Machine-learning estimates, not calculations

ML-r2SCAN+rVV10 run on Ru(10-10) on YCuS2(001) (remark: this method failed a lab check: work of separation) finished: work of interfacial separation = 1.46 J/m2
ML-r2SCAN+rVV10 run on Pm-3m Sc3InN(110) on P63/mmc AgAlO2(10-10) (remark: this method failed a lab check: work of separation) finished: work of interfacial separation = 2.73 J/m2
ML-r2SCAN+rVV10 run on hexagonal YSi2(10-10) on TaSb2(001) finished: work of interfacial separation = 2.5 J/m2
ML-r2SCAN+rVV10 run on P-3m1 Sb2Te(0001) on P4/mmm CoPt(100) finished: work of interfacial separation = 2.25 J/m2
ML-r2SCAN+rVV10 run on YCuO2(11-22) on OsP2(101) finished: work of interfacial separation = 1.62 J/m2
ML-r2SCAN+rVV10 run on LaCuO2(01-12) on K2MgH4(001) finished: work of interfacial separation = 0.56 J/m2
ML-r2SCAN+rVV10 run on Ir3Si(101) on SrMg2As2(10-11) (remark: this method failed a lab check: work of separation) finished: work of interfacial separation = 1.66 J/m2
ML-r2SCAN+rVV10 run on C2/m Pt3Si(110) on I4/mmm TiH2(101) finished: work of interfacial separation = 3.07 J/m2
ML-r2SCAN+rVV10 run on PbF2(110) on Cu2O(111) finished: work of interfacial separation = 0.76 J/m2
ML-r2SCAN+rVV10 run on Fd-3m Ge(111) on P63/mmc MoSe2(0001) finished: work of interfacial separation = 0.45 J/m2
ML-r2SCAN+rVV10 run on Gd2BiO2(101) on Hf2S(0001) finished: work of interfacial separation = 2.92 J/m2
ML-r2SCAN+rVV10 run on GaF3(10-14) on KBiS2(11-20) finished: work of interfacial separation = 0.83 J/m2